Output of a DFT surrogate (not first-principles results):

formula; symmetry; functional; remark; minimum lattice thermal conductivity [W m⁻¹ K⁻¹]
Ba2SnOF6; P42/m, No. 84; ML-DFT-r2SCAN; -; 0.74
ordered NbBGe0.5Si0.5; P4mm, No. 99; ML-DFT-r2SCAN; probably metallic, and in good metals electrons carry most of the heat; 1.7
Ti4VMn5; P4/mmm, No. 123; ML-DFT-r2SCAN; probably metallic, and in good metals electrons carry most of the heat; 1.1
NdCo3P2; Pmmn, No. 59; ML-DFT-r2SCAN; probably metallic, and in good metals electrons carry most of the heat; 1.3
CaMn(AsO4)2; C2/m, No. 12; ML-r2SCAN+U; -; 1.3
Y3AlS6; Fmmm, No. 69; ML-DFT-r2SCAN; -; 0.81
Ca6Zn6CuAu; Fmmm, No. 69; ML-DFT-r2SCAN; probably metallic, and in good metals electrons carry most of the heat; 0.53
ScCrSi; C2/c, No. 15; ML-DFT-r2SCAN; probably metallic, and in good metals electrons carry most of the heat; 1.3
Sc2Pt3InGe4; P-4m2, No. 115; ML-DFT-r2SCAN; probably metallic, and in good metals electrons carry most of the heat; 0.60
CsNb2S4; Fd-3m, No. 227; ML-DFT-r2SCAN; probably metallic, and in good metals electrons carry most of the heat; 0.58
Mg2ZnHg2GeS6; P-1, No. 2; ML-r2SCAN+rVV10; -; 0.54
GeRuTe4; P2/m; ML-r2SCAN+rVV10; probably metallic, and in good metals electrons carry most of the heat; 0.43
AlGa2CrO6; P1, No. 1; ML-r2SCAN+U; -; 2.2
ZrCu8In3; R3m; ML-DFT-r2SCAN; probably metallic, and in good metals electrons carry most of the heat; 0.9
C16H24Cl2O8; P-1, No. 2; ML-r2SCAN+rVV10; -; 1.0
Ta8CoSi3; Cmme, No. 67; ML-DFT-r2SCAN; probably metallic, and in good metals electrons carry most of the heat; 1.0
Ni3Co; Pmmm, No. 47; ML-DFT-r2SCAN; probably metallic, and in good metals electrons carry most of the heat; 1.5
As4Pd3Pt; Pmm2, No. 25; ML-DFT-r2SCAN; probably metallic, and in good metals electrons carry most of the heat; 0.65
GeSi2As; P-3m1, No. 164; ML-DFT-r2SCAN; -; 0.76
Mn2NiTe; I-4m2, No. 119; ML-DFT-r2SCAN; probably metallic, and in good metals electrons carry most of the heat; 0.61
As3NbO7; P-1, No. 2; ML-DFT-r2SCAN; -; 0.74
Ca4ScTa3O13; P213, No. 198; ML-DFT-r2SCAN; -; 1.2
BaFePt2Ga4; Amm2, No. 38; ML-DFT-r2SCAN; probably metallic, and in good metals electrons carry most of the heat; 0.57
Zn3Cr14As18OsC; I4mm; ML-DFT-r2SCAN; probably metallic, and in good metals electrons carry most of the heat; 1.0